Estimated by a model fitted to DFT

| crystal | space group | case | method | remark | result |
|---|---|---|---|---|---|
| alpha-Al₂O₃ | R3̄c | Na_Al-V_O | surrogate hybrid DFT (HSE06) | shallow levels aren't counted | donor ionization energy (+/0) 7.37 eV |
| 4H-SiC | P6₃mc | B_Si-Nᵢ | ML-estimated hybrid DFT (HSE06) | shallow levels aren't counted | Ec − ε(-/2-) 0.31 eV |